Surrogate-model predictions

When Te on interstitial sites [+6] in In2O3 (bixbyite) is calculated with ML-predicted r2SCAN, the rate-limiting migration barrier is 2.15 eV. When substitutional Ca on the Si sublattice paired with Mn on the Si site in zircon, ZrSiO4 is calculated with ML-predicted HSE06, the reaction energy gain for Ca_Si(+1) + Mn_Si(+2) → Ca_Si–Mn_Si(+3) is 0.09 eV. When Cl substituting for C next to a vacancy on the Si site in 3C-SiC [F-43m] is calculated with ML-HSE06, the stabilization energy of the pair in Cl_C(+1) + v_Si(-1) → Cl_C–v_Si(0) is 5.05 eV. We ran ML-HSE06 on one Mg atom in place of a host Zn atom immediately neighbouring W at a site normally held by Zn in zinc-blende ZnTe (remark: shallow levels aren't counted) and found that its thermodynamic 0/-1 level above the valence band is 1.99 eV. We ran ML-estimated HSE06 on a Sn_Ga substitution next to an extra, interstitial iron atom in beta-Ga2O3 [C2/m] and found that its Fermi-level-dependent binding energy at mid-gap is -0.54 eV. We ran ML-predicted HSE06 on a single Hf atom replacing B and one B atom in place of a host N atom on neighbouring sites in bulk hexagonal BN and found that its binding energy for B_N(-1) + Hf_B(0) → B_N–Hf_B(-1) is 2.95 eV. We ran estimated HSE06 on interstitial Cu beside B in place of one Hf atom in monoclinic HfO2 (remark: shallow levels aren't counted) and found that its distance of the -2/-3 level below the conduction band is 0.1 eV. We ran ML-HSE06 on diffusing Mo interstitials, q = +6 in rutile GeO2 and found that its migration barrier is 1.73 eV. When Al substituting for Ga next to a Fe interstitial in wurtzite GaN is calculated with ML-HSE06, the binding energy (positive if they attract) (Al_Ga(0) + Fe_i(+1) → Al_Ga–Fe_i(+1)) is 0 eV. When the Ta-on-Zr substitution immediately neighbouring substitutional Zn on the Zr site in monoclinic ZrO2 [P21/c] is calculated with ML-HSE06 (remark: shallow levels aren't counted), the transition level for -1/-2 relative to the VBM is 4.99 eV. We ran ML-HSE06 on substitutional Mo on the Zn sublattice beside a Mn_Zn substitution in zinc-blende ZnS and found that its stabilization energy of the pair in Mn_Zn(0) + Mo_Zn(+2) → Mn_Zn–Mo_Zn(+2) is 0.16 eV. When La on Zn's site next to Si on Zn's site in crystalline InGaZnO4, with Ga and Zn ordered in rows is calculated with ML-HSE06, the binding energy (positive if they attract) (La_Zn(+1) + Si_Zn(+2) → La_Zn–Si_Zn(+3)) is -0.44 eV. We ran ML-estimated HSE06 on In on Be's site next to a vacancy of O in wurtzite BeO [P63mc] and found that its energy lowering upon pairing, In_Be(+1) + v_O(+2) → In_Be–v_O(+3) is -0.77 eV. We ran estimated HSE06 on a N_O substitution beside As on the O site in bixbyite Y2O3 (remark: shallow levels aren't counted) and found that its +4/+2 transition level relative to the CBM (downward) is 3.94 eV. When a complex of lutetium substituting for scandium and a vacant oxygen site in cubic Sc2O3 [Ia-3] is calculated with ML-predicted HSE06, the pair binding energy at total charge -1 is 0.07 eV. We ran surrogate HSE06 on Ca_i^+2 in orthorhombic YF3 and found that its long-range migration barrier is 1.54 eV. When the 1NN complex of the W-on-Sn substitution with substitutional Be on the Sn site in alpha-SnO [P4/nmm] is calculated with ML-HSE06, the binding energy for Be_Sn(0) + W_Sn(+2) → Be_Sn–W_Sn(+2) is 0.24 eV. We ran ML-predicted HSE06 on substitutional Al on the Mg site as a nearest neighbour of a single In atom replacing Mg in MgO [Fm-3m] (remark: shallow levels aren't counted) and found that its +1/0 level relative to the VBM is 6.17 eV. When interstitial Li and the Al monovacancy on neighbouring sites in wurtzite AlN [P63mc] is calculated with estimated HSE06, the equilibrium binding energy at mid-gap is 3.84 eV. We ran ML-estimated HSE06 on substitutional Be on the Si site as a nearest neighbour of Ti on the Si sublattice in β-Si3N4 and found that its binding energy associated with Be_Si(-2) + Ti_Si(-1) → Be_Si–Ti_Si(-3) is -0.98 eV. We ran estimated HSE06 on Be on Hf's site next to Mg on Si's site in HfSiO4 [I41/amd] (remark: shallow levels aren't counted) and found that its ε(-3/-4) referenced to the valence band edge is 3.06 eV. We ran ML-predicted HSE06 on Se on O's site next to Zr on Si's site in alpha-quartz SiO2 [P3221] (remark: shallow levels aren't counted) and found that its 0/-1 thermodynamic level (from VBM) is 7 eV. When interstitially diffusing W carrying total charge +4 in zinc-blende InP is calculated with ML-predicted HSE06, the diffusion barrier is 1.84 eV. When the S_Si-Fe_i pair in c-Si is calculated with ML-predicted HSE06, the complex binding energy, S_Si(+1) + Fe_i(+1) → S_Si–Fe_i(+2) is 0.31 eV.